Estimates for ideal, clean interfaces

Q: What does ML-r2SCAN+rVV10 give for I4/mcm AgAuF4(110) with a Fm-3m NiSi2(110) overlayer (remark: this method failed a lab check: work of separation)?
A: The work of interfacial separation is 1.9 J/m^2.

Q: What does ML-r2SCAN+rVV10 give for Re(0001) deposited on rock salt-structured LiF(001) (remark: this method failed a lab check: a work of adhesion's change between two substrates)?
A: The work of separation (WoS) is 0.4 J/m^2.

Q: What does ML-r2SCAN+rVV10 give for R-3 CaSnO3(01-12) with a P-6m2 TaN(10-10) overlayer (remark: this method failed a lab check: work of separation)?
A: The work of interfacial separation is 1.6 J/m^2.

Q: What does ML-r2SCAN+rVV10 give for I-42d AgGaS2(110) with a Pnma TiB(001) overlayer (remark: this method failed a lab check: work of separation)?
A: The work of interfacial separation is 2.6 J/m^2.